Machine-learning estimates, not calculations

GeO2, +3 state of the interstitial La atom, rutile by ML-r2SCAN -> migration barrier 1.78 eV
zircon, ZrSiO4, In-on-Zr substitution as a nearest neighbour of Ga substituting for O by estimated HSE06 -> Fermi-level-dependent binding energy at the valence band's top 1.49 eV
bulk 2H-WS2, Pd(i) carrying total charge +2 by ML-r2SCAN -> rate-limiting migration barrier 1.3 eV
wurtzite AlN, interstitial Co atom in the first coordination shell of substitutional Zn on the Al site by surrogate HSE06 (remark: shallow levels aren't counted) -> location of ε(0/-1) above the valence band edge 5.11 eV
cubic BN, nearest-neighbour configuration of the Sr-on-B substitution and Zr on the B sublattice by ML-predicted HSE06 (remark: shallow levels aren't counted) -> +2/+1 transition level relative to the CBM (downward) 5.17 eV
zinc-blende GaSb, mobile interstitial La, q = +3 by ML-estimated HSE06 -> migration energy 1.4 eV
2H-MoS2, Sb on the Mo sublattice immediately neighbouring P occupying one S site by ML-estimated HSE06 (remark: shallow levels aren't counted) -> position of the 0/-1 level above the VBM 0.16 eV
beta-Si3N4 (space group P63/m), In_Si-Zn_Si pair by estimated HSE06 (remark: shallow levels aren't counted) -> ε(-2/-3) above the valence band maximum 2.38 eV
zinc-blende GaAs (space group F-43m), As at a site normally held by Ga in the first coordination shell of substitutional Re on the Ga site by surrogate HSE06 -> binding energy (positive if they attract) (As_Ga(+1) + Re_Ga(+1) → As_Ga–Re_Ga(+2)) 0.12 eV
bixbyite In2O3 (space group Ia-3), Fe_In-Se_O complex by ML-predicted HSE06 -> binding energy, neutral complex from neutral partners 0.42 eV
4H-SiC, Sc_C-Ti_Si complex by surrogate HSE06 -> binding energy of the complex formed via Sc_C(+2) + Ti_Si(0) → Sc_C–Ti_Si(+2) 0.93 eV
wurtzite BeO (space group P63mc), W substituting for Be paired with a Li_i interstitial by surrogate HSE06 -> binding energy (positive if they attract) (W_Be(-2) + Li_i(+1) → W_Be–Li_i(-1)) 2.78 eV
wurtzite GaN, manganese atom occupying a gallium site paired with silicon at a nitrogen site by ML-HSE06 (remark: shallow levels aren't counted) -> depth of the +4/+2 level below the CBM 2.83 eV
α-quartz SiO2, interstitial C next to interstitial Cu by ML-estimated HSE06 -> binding energy (positive if they attract) (C_i(+1) + Cu_i(+1) → C_i–Cu_i(+2)) -0.74 eV
zinc-blende SiGe, Be on Si's site next to Sn on Ge's site, an ordered alloy by ML-estimated HSE06 -> binding energy (attraction positive) for Be_Si(-2) + Sn_Ge(0) → Be_Si–Sn_Ge(-2) 0.03 eV
antiferrodistortive SrTiO3, empty Sr lattice site adjacent to substitutional Cd on the Ti site by ML-predicted HSE06 -> binding energy (positive if they attract) (between neutral defects) 0.83 eV
germanium, Ge-site Sb with an adjacent Ge vacancy [0] by estimated HSE06 -> migration enthalpy 0.79 eV
sphalerite-type CdTe, single N interstitial and Se occupying one Te site on neighbouring sites by surrogate HSE06 -> equilibrium binding energy at the conduction band's bottom 0.27 eV
orthorhombic YF3, Ba atom at an interstitial site in charge state +2 by estimated r2SCAN -> migration enthalpy 1.81 eV
rock-salt MgO, C_Mg-Nb_Mg complex by ML-HSE06 (remark: shallow levels aren't counted) -> +5/+4 level below the conduction band minimum 4.45 eV
Hf0.5Zr0.5O2 in hafnia's polar orthorhombic form, with Hf and Zr in alternate (001) planes, Sc on the Hf sublattice and substitutional As on the Hf site on neighbouring sites by ML-HSE06 -> fixed-charge binding energy (q = +1) 0.24 eV
InGaZnO4 (space group P2/m), In monovacancy directly beside a single Cd atom replacing In, an ordered alloy by estimated HSE06 -> binding energy associated with Cd_In(0) + v_In(0) → Cd_In–v_In(0) 0.83 eV
monoclinic ZrO2 (space group P21/c), nearest-neighbor pair of magnesium in place of one zirconium atom and barium in place of one zirconium atom by estimated HSE06 -> binding energy of the neutral pair 1.62 eV
Al2O3, interstitially diffusing Co [0], corundum by ML-estimated r2SCAN -> migration energy 1.76 eV